Rough figures, taken from calculations and perturbed at random.

Going by approximate HSE06, the pairing energy for neutral defects (> 0 is attractive) for the fluorine-hydrogen pair (F(O)–H(i)) in wurtzite beryllia should be 4.27 eV.
Property: barrier height for electrons going from HfSSe to PtTe2; system: PtTe2 on HfSSe (remark: unreliable, as it has next to no gap); approximate r2SCAN+rVV10 with HSE06 band edges value: about 0.88 eV.
Within the approximate HSE06 approximation, the segregation energy relative to bulk silicon for interstitial Li at the Ge/Si(001) interface (sheet concentration of 1.69×10¹⁴ atoms/cm²) takes the value about 0.1 eV.
The entry for vacancy-mediated scandium diffusion on the gallium sublattice in β-gallia (C2/m, #12, q=-3) (remark: r2SCAN's barrier changed by -0.47 eV from the smaller supercell to the larger, so it may not be converged in the cell's size) records the approximate r2SCAN migration barrier ΔEm in all three dimensions (upper limit) as about 3.32 eV.
Here the E_seg per defect for the W Σ9(114) GB + B (interstitial, site 1) is given by approximate r2SCAN (VASP, on a learned potential's structure, cutoff ev: 450, mesh ang: 32, semicore: True) as about -4.1 eV.
In this work, the lowest energy found relative to the nearest-neighbour configuration for defects 4.61 Å apart in charge state 0 for the carbon-vacancy pair (C(O)–Va(O)) in monoclinic hafnium dioxide (P21/c, #14) at the approximate r2SCAN level is about 0.97 eV.
We consider In0.625Ga0.375As0.25P0.75/In0.5Ga0.5As0.875Sb0.125 on InP(001), for which the approximate HSE06 + spin-orbit coupling barrier height for holes going from In0.625Ga0.375As0.25P0.75 to In0.5Ga0.5As0.875Sb0.125 is -0.48 eV.
Next is ScB12(110) on AlSb(110) (remark: this method failed a lab check: a barrier's change between two metals on one substrate), where approximate r2SCAN+rVV10 with HSE06 band edges puts the barrier height ΦBn at -0.05 eV.
In this work, the ΦBn shift for Al_Si at the a-Ti0.50Si0.50/Si contact (plane 3, site 1, 4 Si neighbours, sample 11) at the approximate r2SCAN (Ansatz, unrelaxed, k points: 2) level is about 0.31 eV.
Evaluating the ΔE (substituting for Si in Si atomic layer 3, relative to the main interface site) for N incorporated on Ge or Si sites at the boundary between the Ge layer and the underlying Si(001) (sheet concentration of 1.69×10¹⁴ atoms/cm²) (remark: another sort of site lies lower) with approximate r2SCAN gives about 0.0 eV.
Estimated pairing energy for (Ag(Zn)–Va(Zn)) (q = -1) from Ag(Zn) (q = -1) + Va(Zn) (q = 0) (> 0 is attractive) for the silver-vacancy pair (Ag(Zn)–Va(Zn)) in sphalerite (zinc(II) sulfide) (remark: Ag_Zn–v_Zn can rearrange into a lower defect) (approximate HSE06): 0.55 eV.
